Learned estimates of DFT results for known or invented materials:

Compound; Symmetry; System; Method; Ionization energy [eV]
barium zirconium selenide(10-10); P6₃, #173; from the bulk band edges; ML-HSE06; 4.71